Formula; Space group; System; Theory; Result
orthorhombic Zr9Hf6Te5S25; Cmc21; (130) facet; ML-r²SCAN+rVV10; surface energy 0.60 J/m2
orthorhombic Ra8HgGe7F48; Fmmm; -; ML-r²SCAN0; predicted energy band gap 4.79 eV